{"compound": "Ba4HfZrS4O4", "space_group": "P21", "method": "ML-r²SCAN", "ν": 0.285}